Predictions of a model fitted to DFT (not calculations)

monoclinic zinc metasilicate (100)/MAX-phase Ti$_{2}$AlN(0001) by ML-r2SCAN+rVV10 (remark: this method failed a lab check) → work of separation W$_{sep}$ 2.8 J/m²
P6/mmm YSi2(10-10) on F-43m BP(110), fit 4 by ML-r2SCAN+rVV10 (remark: this method failed a lab check) → work of separation W$_{sep}$ 1.7 J/m²
Pmmn CuTe(001) on Fm-3m Au(100) by ML-r2SCAN+rVV10 (remark: this method failed a lab check) → work of separation W$_{sep}$ 0.9 J/m²
R-3m La2GeI2(0001) on P212121 GeF2(011), fit 2 by ML-r2SCAN+rVV10 (remark: this method failed a lab check) → work of separation W$_{sep}$ 0.2 J/m²